Estimated by a model fitted to DFT

ML-r2SCAN+rVV10 predicts that a hexagonal WC(10-10)/monoclinic Ga₄GeO₈(001) stack (remark: this method failed a lab check: work of separation) has a W_sep of 1.34 J/m2.
ML-r2SCAN+rVV10 gives the interface between Nb(110) and IrSi(011) (MnP structure) (remark: this method has passed no lab check, and failed one on pairs that react) a W_sep of 4.2 J/m2.
ML-r2SCAN+rVV10 gives an anti-ThCr2Si2-type Gd₂BiO₂(001)/spinel Co₃O₄(100) stack (remark: this method failed a lab check: work of separation) a W_sep of 4.85 J/m2.
ML-r2SCAN+rVV10 gives an A15 Nb₃Au(100)/1T-PtTe₂(0001) stack a W_sep of 2.21 J/m2.
ML-r2SCAN+rVV10 gives P63/mmc C(0001) on P42/mnm CrO2(100) a W_sep of 0.5 J/m2.
ML-r2SCAN+rVV10 predicts that Pm-3m RuAl(100) on R-3m Bi4Se3(0001) has a W_sep of 3.08 J/m2.
ML-r2SCAN+rVV10 predicts that a B2 TiTc(110)/tetragonal Pd₄Se(001) stack has a W_sep of 4.48 J/m2.
ML-r2SCAN+rVV10 predicts that an orthorhombic NiSi(001)/orthorhombic FeP₂(010) stack (remark: this method failed a lab check: work of separation) has a W_sep of 3 J/m2.